Machine-learning estimates, not calculations

crystal  theory  remark  work of separation [J/m²]
TiO2(112) [I4_1/amd]/NdAlO3(01-12)  ML-predicted r2SCAN+rVV10  -  1.9
Pd3Sn(111)/BeO(0001)B  ML-predicted r2SCAN+rVV10  this method failed a lab check: work of separation  1.3
P4/mbm YB4(100) on I222 Ag2BaSnSe4(010)  ML-predicted r2SCAN+rVV10  this method failed a lab check: work of separation  2
KLaS2(10-14)/Ag2ZnSiS4(010)  ML-predicted r2SCAN+rVV10  -  0.5
SrCaSn(100)/Cu2ZnGeS4(103)  ML-predicted r2SCAN+rVV10  -  1.5
TiSi2(111) [Fddd]/Li2PdO2(001)  ML-predicted r2SCAN+rVV10  this method failed a lab check: work of separation  1.1
Pb(100)/SrCaSn(100)  ML-predicted r2SCAN+rVV10  this method failed a lab check: work of separation  0.9
TaC(100)/LiZn(111)  ML-predicted r2SCAN+rVV10  -  1.5